melt-quenched amorphous Te<sub>0.67</sub>Nb<sub>0.33</sub>O<sub>2.17</sub> by ML-r²SCAN+rVV10 (remark: a learned potential made the glass) => density 5.20 g cm⁻³
MgSiTe₃ (P-1) by ML-r²SCAN+rVV10 => modulus of rigidity 10.5 GPa
Ca(111)/NaCl(110) by ML-r²SCAN+rVV10 (remark: this method failed a lab check) => work of separation 0.47 J m-2
orthorhombic rubidium niobium sulfide (Rb<sub>3</sub>NbS<sub>4</sub>) (#62), (011) face, from the bulk band edges by ML-r²SCAN+rVV10 => ionisation energy 4.84 eV
tetragonal intermetallic VNiZn<sub>2</sub> (#99) by ML-DFT-r2SCAN => heat of formation -0.14 eV/atom
cubic niobium zinc carbide (Nb<sub>3</sub>Zn<sub>3</sub>C) (#227), C–Nb antisite pair, charge: 0 by ML-DFT-r2SCAN => E<sub>f</sub> (close antisite pair) 8.28 eV
KRbAs3Se7S3 (Pbcn) by ML-r²SCAN+rVV10 => modulus of rigidity 7.0 GPa
orthorhombic CaCoGe<sub>2</sub>PO<sub>5</sub> (#62) by ML-DFT-HSE06 => high-frequency dielectric constant 3.75
tetragonal strontium zinc nitride (Sr<sub>2</sub>ZnN<sub>2</sub>) (#135), (101) face by ML-DFT-r2SCAN => surface energy per unit area 0.87 J m-2
orthorhombic Sc<sub>4</sub>TiSi<sub>2</sub>O<sub>9</sub>F<sub>6</sub> (#63) by ML-DFT-r2SCAN => effective mass of holes 2.50 mₑ
tetragonal Cu<sub>2</sub>Hg<sub>3</sub>BeAl<sub>2</sub>Te<sub>8</sub> (#81), H interstitial by an ML model of the study of a defect (r²SCAN+rVV10, against HSE06's band edges) (remark: further charges may be stable) => E<sub>f</sub>(defect) at E<sub>F</sub> = (E<sub>V</sub> + E<sub>C</sub>)/2 for the most favorable chemical potentials 1.75 eV
monoclinic hafnium titanium zinc nitride (HfTi<sub>2</sub>ZnN) (#10) by ML-DFT-HSE06 => predicted bandgap 0.00 eV
triclinic intermetallic Ca<sub>2</sub>Fe(110) surface (#2) by ML-DFT-r2SCAN => E<sub>vac</sub> − E<sub>F</sub> 2.72 eV
SrSnO₃/KTa₀.₇₅Nb₀.₂₅O₃ interface, coherently strained to (001)-oriented BiAl₀.₂₅Sc₀.₇₅O₃ by an ML model of a dielectric-dependent hybrid+SOC (remark: this method failed a lab check) => conduction-band edge of KTa<sub>0.75</sub>Nb<sub>0.25</sub>O<sub>3</sub> above that of SrSnO<sub>3</sub> -0.65 eV
melt-quenched amorphous Ga<sub>0.55</sub>Al<sub>0.42</sub>Sn<sub>0.03</sub>O<sub>1.51</sub> by ML-r²SCAN+rVV10 (remark: a learned potential made the glass) => elastic modulus 134 GPa
orthorhombic molybdenum iron germanide (MoFe<sub>6</sub>Ge<sub>6</sub>) (#71) by ML-DFT-r2SCAN => bulk elastic modulus 145 GPa
rhombohedral LiFeGeO<sub>4</sub> (#146) by ML-r²SCAN+U => predicted bandgap 3.35 eV
orthorhombic ordered K<sub>0.5</sub>Na<sub>0.5</sub>ErS<sub>2</sub> (#63) by ML-DFT-r2SCAN => lattice contribution to the thermal conductivity at 300 K (directional average, single isotope per element, r2SCAN + BTE) 2.77 W/(m K)
amorphous SiO<sub>2</sub>/HfO<sub>2</sub> gate stack with 75% Th–25% La oxide dipole layer by ML-DFT-r2SCAN (remark: a learned potential made the glass; this method failed a lab check; the HfO2 is largely crystalline) => threshold-voltage change (ΔV<sub>TH</sub>) -0.457 V
Ta3Nb2B6 (Cmmm) by ML-DFT-r2SCAN => Drude plasma frequency 5.07 eV
tetragonal intermetallic MnPd<sub>5</sub>Ag<sub>2</sub> (#139) by ML-DFT-HSE06 => predicted bandgap 0.00 eV
Y₂ZrGeSe₆ (P2/c) by ML-HSE06 with spin-orbit coupling => predicted bandgap 1.15 eV
tetragonal CrFeNi<sub>4</sub>As<sub>2</sub>O<sub>12</sub> (#91), at 300 K by ML-DFT-r2SCAN => lattice thermal conductivity κ<sub>pure</sub> of isotopically pure material 13.8 W/(m K)
amorphous Sb72Y28 oxide by an ML model of a learned potential => density 4.66 g cm⁻³